Note: every value here is a machine-learned estimate of the named method's result; none was calculated or measured. Some random noise has been added.

Based on ML-HSE06, the defect-pair binding energy (all species neutral, positive for attraction) for the nearest-neighbour configuration of the Pt_i defect and Zr occupying one Ge site in Ge is estimated at about 2.3 eV.
For a monovacancy with three C and one Ga substituted in its first shell in germanium, the full dissociation energy (cost of separating the cluster into a vacancy and individual dopants, all neutral) at the ML-HSE06 level of theory is 0.79 eV.
Note on P at a site normally held by Ge as a nearest neighbour of substitutional Ni on the Si site in SiGe, ordered as zinc blende (the real alloy is random): binding energy (separated minus paired, all defects neutral) with ML-HSE06 is 1.90 eV.
According to ML-HSE06, the total binding energy (neutral cluster relative to all its separate neutral parts, positive if bound) for a vacancy decorated with one N and three C on adjacent substitutional sites in germanium equals about 2.4 eV.
The ML-HSE06 result for the sequential binding energy (energy with which the preformed neutral cluster holds one further neutral interstitial) of Ni at an interstitial site bound to a vacancy decorated with two Te on adjacent substitutional sites in Ge is 2.6 eV.
The interstitial detachment energy (cost of moving the added interstitial far from the cluster, all species neutral) that ML-HSE06 assigns to Nb at an interstitial site bound to a monovacancy with two Sn substituted in its first shell in Si is 2.4 eV.
Density functional theory with ML-HSE06 puts the neutral-pair binding energy for a defect pair in SiGe (F-43m) with one Pt atom in an interstitial position next to Cu occupying one Ge site at 1.9 eV.
The ML-HSE06 prediction for the neutral-pair binding energy (positive when the pair is more stable than its separate neutral parts) of the first-neighbour pair formed by the O_Ge substitutional defect and Si on a host lattice site in Ge (Fd-3m) is 0.45 eV.
Within ML-HSE06, the pair stabilization energy (energy saved by combining two neutral defects into a neutral complex) for one Sb atom in place of a host Ge atom and a single P atom replacing Ge side by side in SiGe, ordered as zinc blende (the real alloy is random) comes to 0.54 eV.
We consider the nearest-neighbour pair of Ca on the Ge sublattice and the S_Si substitutional defect in SiGe, for which the ML-HSE06 pair binding energy (energy of the isolated neutral defects minus that of the neutral pair) is about 2.82 eV.
The pairwise binding energy for a pair of adjacent defects in germanium comprising one In atom in place of a host Ge atom and an interstitial F atom (remark: all defects neutral), according to ML-HSE06, is 0.9 eV.
Entry for Si containing one In atom in place of a host Si atom and the Cr_i defect as nearest neighbours: ML-HSE06 pair binding energy (energy of the isolated neutral defects minus that of the neutral pair) = about 1.3 eV.
Q: What is the ML-HSE06 defect-pair binding energy (all species neutral, positive for attraction) for interstitial Pd and Zn substituting for Ge in adjacent positions in the SiGe, ordered as zinc blende (the real alloy is random) lattice? A: about 2.0 eV.
The entry for germanium with Au occupying one Ge site sitting right next to a single Au atom replacing Ge (remark: all defects neutral) records the ML-HSE06 defect-pair binding energy as 0.86 eV.
System: germanium with Sr substituting for Ge sitting right next to Mn on the Ge sublattice; functional: ML-HSE06; binding energy (neutral pair relative to its separate neutral parts, positive if bound): 1.65 eV.
